Task: estimate the ML-r2SCAN+rVV10 result for the Ir(111)/KBr(001) interface (remark: this method failed a lab check).
Answer: work of separation 0.5 J m-2

Task: estimate the ML-r2SCAN+rVV10 result for the Ir(001)/BeAl2O4(101) interface (remark: this method failed a lab check).
Answer: work of separation 1.7 J m-2

Q: What does ML-r2SCAN+rVV10 give for the RuAl(110)/GaN(10−10) interface (remark: this method failed a lab check)?
A: The work of separation is 2.4 J m-2.

Task: estimate the ML-r2SCAN+rVV10 result for the In(101)/ThO2(111) interface (remark: this method failed a lab check).
Answer: work of separation 0.6 J m-2

Q: What does ML-r2SCAN+rVV10 give for the Na(110)/Bi2O3(−101) interface (remark: this method failed a lab check)?
A: The work of separation is 0.7 J m-2.

Q: What does ML-r2SCAN+rVV10 give for the Al(001)/Sb2O3(100) interface (remark: this method failed a lab check)?
A: The work of separation is 0.3 J m-2.

Q: What does ML-r2SCAN+rVV10 give for the W(110)/LaAlO3(10−10) interface (remark: this method failed a lab check)?
A: The work of separation is 1.6 J m-2.

Q: What does ML-r2SCAN+rVV10 give for Pt(001) on TiSi-ended Ti5Si3(10−11) (Mn5Si3 structure) (remark: this method failed a lab check)?
A: The work of separation is 5.3 J m-2.